A fitted model's guesses for real and hypothetical materials.

Task: estimate the ML-HSE result for CaLa₂RuO₆ [R3].
Answer: predicted smallest direct gap 1.9 eV

Task: estimate the ML-r²SCAN+rVV10 result for Na₂AgTlCl₆ [R3].
Answer: predicted smallest direct gap 1.2 eV

Task: estimate the ML-r²SCAN result for Hg₂Au₅F₁₄ [C2/c].
Answer: predicted smallest direct gap 0.6 eV

Q: What does ML-r²SCAN give for Cs₈Co₃S₈ [C2/m]?
A: The predicted smallest direct gap is 0.4 eV.

Q: What does ML-HSE06+D3 give for Bi₂MgSe₄ [P4̄m2]?
A: The predicted smallest direct gap is 1.4 eV.

Task: estimate the ML-r²SCAN result for Cs₂LiAlAsP [P3̄m1].
Answer: predicted smallest direct gap 1.5 eV

Q: What does ML-r²SCAN give for Rb₄ZnSb₂ [P2₁/c]?
A: The predicted smallest direct gap is 1.3 eV.

Q: What does ML-r²SCANh give for GaAgBS3 [I-42d]?
A: The predicted smallest direct gap is 2.8 eV.

Task: estimate the ML-HSE result for ErAgP₂Se₆ [P3̄1c] (remark: 4f levels left out).
Answer: predicted smallest direct gap 2.6 eV

Task: estimate the ML-r²SCAN+D4 result for Ga6ThTe8 [P-3m1].
Answer: predicted smallest direct gap 0.8 eV

Q: What does ML-r²SCAN+rVV10 give for BaPbCaO2I2 [Cm]?
A: The predicted smallest direct gap is 3.5 eV.

Q: What does ML-GW (G₀W₀@r²SCAN) give for C₈H₉NO₆ [Pc]?
A: The predicted smallest direct gap is 5.8 eV.

Q: What does ML-r²SCAN+rVV10 give for C18H12N6IrS4 [P-1]?
A: The predicted smallest direct gap is 0.7 eV.

Q: What does ML-HSE give for BH12I3N2Cl6 [Pnma]?
A: The predicted smallest direct gap is 3.2 eV.

Task: estimate the ML-r²SCAN+U result for PmScSiO₅ [P4/nmm] (remark: 4f levels left out).
Answer: predicted smallest direct gap 4.5 eV

Q: What does ML-r²SCAN+rVV10 give for Se₂S₃ [Cm]?
A: The predicted smallest direct gap is 1.7 eV.